# Learned estimates of DFT results for known or invented materials

ordered Ba0.25Sr0.75O [Cmmm]
functional: ML-r2SCAN
remark: without LO-TO splitting
ω_max(Γ): 414 cm^-1

MgO(100) [Fm-3m] contacted by PaAs(100) [Fm-3m]
functional: ML-r2SCAN+rVV10 with HSE06 band edges
remark: this method failed a lab check
n-type SBH: 2.65 eV

MgO(100) [Fm-3m] contacted by Cr3C(010) [Pnma]
functional: ML-r2SCAN+rVV10 with HSE06 band edges
remark: this method failed a lab check
n-type SBH: 2.25 eV

amorphous Sr–La–O (27.3 at.% Sr, 18.2 at.% La and 54.5 at.% O)
functional: ML-r2SCAN
remark: a learned potential made the glass
static k value: 17.8

AgCdSbSe4 [I-4], Se_{i}, in the growth limit that most favours this defect
functional: ML-r2SCAN+rVV10 with HSE06 band edges
remark: further charges may be stable
defect formation energy E^f for a mid-gap Fermi level: 1.16 eV

amorphous Sr52Se18Ni16Ti14 oxide
functional: ML-r2SCAN
remark: a learned potential made the glass
formation energy: -2.69 eV/atom

Ni4Al7Ge6 [Im-3m], V_{Al}^0, in the aluminum-rich limit
functional: ML-r2SCAN
formation energy: 0.08 eV

LiTa3O8(110) [C2/c] contacted by Al(100) [Fm-3m]
functional: ML-r2SCAN+rVV10 with HSE06 band edges
remark: this method failed a lab check
n-type SBH: 0.23 eV